ML estimates for materials that may not exist:

Calculations on BaSr2Li2B4Se10 (P6_3mc, hexagonal) with ML-r2SCAN (remark: without LO-TO splitting) yield a top zone-centre optical mode of 812 cm⁻¹. Calculations on InSBr (R3m, rhombohedral) with ML-HSE06+D3 (remark: without LO-TO splitting) yield a top zone-centre optical mode of 309 cm⁻¹. With ML-r2SCAN+U, we obtain for Ba2CrO4 (I4/mmm, tetragonal) (remark: without LO-TO splitting) a top zone-centre optical mode of 500 cm⁻¹. Calculations on LaYCu2O4 (P-1, triclinic) with ML-HSE06 (remark: without LO-TO splitting) yield a top zone-centre optical mode of 695 cm⁻¹. Calculations on SnPb2S6 (Fmmm, orthorhombic) with ML-r2SCAN+rVV10 (remark: without LO-TO splitting) yield a top zone-centre optical mode of 362 cm⁻¹. Calculations on H15C7NO3 (P21) with ML-r2SCAN+rVV10 (remark: without LO-TO splitting) yield a top zone-centre optical mode of 3331 cm⁻¹. With ML-r2SCAN, we obtain for Gd4W4GeO20 (R-3m, rhombohedral) (remark: without LO-TO splitting) a top zone-centre optical mode of 948 cm⁻¹. Calculations on RbAlS2 (C2/c) with ML-r2SCAN+rVV10 (remark: without LO-TO splitting) yield a top zone-centre optical mode of 513 cm⁻¹. With ML-r2SCAN+rVV10, we obtain for AlSiTe3 (R3m) (remark: without LO-TO splitting) a top zone-centre optical mode of 436 cm⁻¹. Calculations on Y12Hf3Sn3Ir10Pd3 (P31m, trigonal) with ML-r2SCAN (remark: without LO-TO splitting) yield a top zone-centre optical mode of 213 cm⁻¹. With ML-r2SCAN, we obtain for CuZnZrS4 (Imma, orthorhombic) (remark: without LO-TO splitting) a top zone-centre optical mode of 369 cm⁻¹. With ML-r2SCAN, we obtain for Ba3Te6OsPb (Cmcm, orthorhombic) (remark: without LO-TO splitting) a top zone-centre optical mode of 171 cm⁻¹.